Estimates, from a fitted model

Columns: ML-estimated band-gap energy [eV]; ML-estimated modulus of elasticity [GPa]
RbCeO0.7Te0.3Se 2.28 53
BiCl3O9 4.60 31.0
CsLaGeAs0.2S3.8 3.19 33.9
Ga0.9HgIn1.1Se4 1.70 47.4
AgErSeO 2.17 93
KLuSe1.95Te0.05 [R-3m] 3.12 64
BaZrNi3N4 0.80 166
BaHoCuS3 2.35 82
Cd2.67Hg1.33Te4 0.68 38.7
Co2S3 0.52 151
AsRhS 1.32 231
Cu3Y0.2Bi0.8Se2O8I 2.04 64
Sn6H2O13 3.70 196
Ga0.9B0.1As 1.40 117
Pb0.8Cd0.2Se 0.53 62
RbBi3Te0.38Se4.62 0.37 42.5
Al0.37Ga0.63N 4.19 294
K0.9Bi1.1O3 2.15 69
Nb0.3685Ti0.3015Se2 0.52 57
Tl6Sn3As4S19 1.83 32.2
ZnSn0.5Ge0.5N2 2.08 212
In1.97Sn0.03O3 3.47 172
Pb0.9Cd0.1Te 0.35 58
Ga0.67Sb1.33Se0.06 0.65 68